## monoclinic ScSbS3 (P21/m), T = 300 K
ML-r2SCAN results
heat-capacity-weighted anharmonic phonon linewidth as a percentage of frequency: 1.92